cubic Cs<sub>2</sub>AgSbI<sub>6</sub> (Fm-3m) by ML-r2SCAN+rVV10 (remark: without LO-TO splitting) => ω<sub>max</sub>(Γ) 150 cm-1